monoclinic C6H6BrNO (P21/c) / ML-r²SCAN+rVV10 / modulus of elasticity 15.3 GPa
hexagonal Ni8LaSrB2 (P6/mmm) / ML-DFT (r2SCAN) / F_vib(100 K) 39.2 meV per atom